# ML estimates for real and hypothetical materials

crystal, space group, method, effective hole mass [m_e]
Rb2MgHF3, Immm, ML-r2SCAN meta-GGA, 2.7
ZnHO5P, C2/c, ML-r²SCAN+U, 2.8
Cs4SiSe2Br9Cl5, P-1, ML-r²SCAN+rVV10, 4
PdRb2Cl2Br4, I4/mmm, ML-r²SCAN+rVV10, 1.3
LiGaCl3, C2/m, ML-r²SCAN+U, 2.9
CdMgTeSe, R3m, ML-r²SCAN+rVV10, 0.6
GaLa2Sr2PSe9, P1, ML-r²SCAN+rVV10, 1.2
TlCsRb2Br4, I4/mcm, ML-r²SCAN+rVV10, 1.7